Properties predicted by machine learning for materials that may not exist (not calculations):

We ran ML-DFT-r2SCAN on BaPbSi2O6 (Cmcm) and found that its static permittivity is 10.3.